Surrogate-model predictions

{"formula": "ZrSiO4", "sg": "I41/amd", "case": "interstitial Br [+3], zircon-type", "xc": "estimated r2SCAN", "long-range migration barrier [eV]": 1.09}
{"formula": "Ir", "sg": "Fm-3m", "case": "Hf migration by the vacancy mechanism, fcc, on Ir's site, paired with a vacancy of Ir", "xc": "surrogate r2SCAN", "migration barrier [eV]": 2.61}
{"formula": "rock-salt TiN", "case": "As(Ti) diffusing via V(Ti)", "xc": "estimated r2SCAN", "hopping barrier for long-range diffusion [eV]": 3.5}
{"formula": "bixbyite In2O3", "case": "mobile interstitial Ge in charge state 0", "xc": "ML-predicted r2SCAN", "migration barrier [eV]": 1.14}
{"formula": "TiO2", "case": "F on interstitial sites carrying total charge -1, anatase", "xc": "ML-predicted HSE06", "energy barrier for diffusion (excluding formation) [eV]": 0.5}
{"formula": "orthorhombic YF3", "case": "+3 state of Sb_int", "xc": "ML-estimated r2SCAN", "activation energy for migration [eV]": 1.54}
{"formula": "Ge", "sg": "Fd-3m", "case": "migration of interstitial bromine, diamond-cubic, charge -1", "xc": "surrogate r2SCAN", "diffusion barrier [eV]": 1.18}
{"formula": "tetragonal SnO2", "sg": "P42/mnm", "case": "vanadium diffusing interstitially, rutile, q=+2", "xc": "ML-estimated r2SCAN", "migration barrier [eV]": 0.97}
{"formula": "ZrO2", "sg": "P21/c", "case": "-1 state of I_O bound to a nearest-neighbour O vacancy, monoclinic", "xc": "ML-predicted r2SCAN", "migration energy [eV]": 3.13}
{"formula": "zinc-blende ZnTe", "case": "substitutional Lu on the Zn sublattice diffusing with a Zn vacancy, q = -1", "xc": "estimated HSE06", "diffusion barrier [eV]": 1.49}
{"formula": "zinc-blende GaAs", "case": "interstitial W atoms carrying total charge +1", "xc": "ML-r2SCAN", "long-range migration barrier [eV]": 1.14}
{"formula": "Y2O3", "case": "interstitially diffusing N with charge +3, bixbyite", "xc": "surrogate HSE06", "activation energy for migration [eV]": 1.06}
{"formula": "SiO2", "case": "diffusing Cu interstitials with charge +2, α-quartz", "xc": "surrogate HSE06", "kinetic barrier to long-range diffusion [eV]": 0.14}
{"formula": "bcc Ta", "case": "La on Ta moving with a neighbouring V_Ta", "xc": "estimated r2SCAN", "kinetic barrier to long-range diffusion [eV]": 1.25}
{"formula": "HfO2", "sg": "P21/c", "case": "Se migration by the vacancy mechanism, monoclinic, on O's site, paired with a vacancy of O, charge +2", "xc": "surrogate r2SCAN", "migration barrier [eV]": 2.73}
{"formula": "hafnon, HfSiO4", "case": "+3 state of the interstitial P atom", "xc": "ML-predicted r2SCAN", "hopping barrier for long-range diffusion [eV]": 1.59}
{"formula": "C", "case": "vacancy-assisted Cl on C sites (with V_C) in the +1 charge state, diamond-cubic", "xc": "ML-HSE06", "migration barrier [eV]": 6.77}
{"formula": "LaAlO3", "sg": "R-3c", "case": "N_i, q = +5, rhombohedral", "xc": "estimated r2SCAN", "diffusion barrier [eV]": 2.21}
{"formula": "BAs", "sg": "F-43m", "case": "vanadium migration by the interstitial mechanism, zinc-blende, charge +2", "xc": "estimated DFT (r2SCAN)", "migration barrier [eV]": 2.05}
{"formula": "α-Al2O3", "case": "O-site As with an adjacent O vacancy, q = +3", "xc": "estimated r2SCAN", "migration barrier [eV]": 2.58}
{"formula": "InGaAs2", "case": "interstitially diffusing Ti carrying total charge +3, ordered zinc-blende", "xc": "ML-estimated r2SCAN", "migration energy [eV]": 1.23}
{"formula": "SiC", "sg": "F-43m", "case": "Ti atom at an interstitial site carrying total charge +2, 3C", "xc": "ML-r2SCAN", "kinetic barrier to long-range diffusion [eV]": 2.54}
{"formula": "wurtzite GaN", "case": "interstitial H atoms, q = -1", "xc": "estimated r2SCAN", "hopping barrier for long-range diffusion [eV]": 1.68}
{"formula": "BN", "sg": "F-43m", "case": "Ge(i)(0), zinc-blende", "xc": "ML-r2SCAN", "energy barrier for diffusion (excluding formation) [eV]": 1.63}
{"formula": "GeO2", "sg": "P3121", "case": "B migration by the interstitial mechanism, α-quartz, charge -1", "xc": "ML-r2SCAN", "long-range migration barrier [eV]": 2.21}
{"formula": "silicon", "case": "interstitial Ni atom carrying total charge +2", "xc": "ML-predicted r2SCAN", "migration energy [eV]": 0.5}
{"formula": "SrTiO3", "sg": "I4/mcm", "case": "Cl migration by the interstitial mechanism, tetragonal, charge +3", "xc": "ML-estimated HSE06", "long-range migration barrier [eV]": 1.65}
{"formula": "bulk 2H-MoS2", "case": "P(i) [+3]", "xc": "surrogate HSE06", "migration barrier [eV]": 1.37}
{"formula": "rhombohedral LiTaO3", "case": "mobile interstitial Si, q = -2", "xc": "ML-estimated HSE06", "hopping barrier for long-range diffusion [eV]": 1.03}
{"formula": "HfZrO4", "sg": "Pc", "case": "interstitially diffusing I, q = -1, ordered ferroelectric", "xc": "ML-estimated r2SCAN", "activation energy for migration [eV]": 1.17}
{"formula": "rhombohedral YOF", "case": "mobile interstitial Si, q = +2", "xc": "estimated r2SCAN", "rate-limiting migration barrier [eV]": 1.62}
{"formula": "rock-salt MgO", "case": "vacancy-mediated P_Mg (V_Mg partner) in charge state -1", "xc": "ML-predicted r2SCAN", "migration barrier [eV]": 2.64}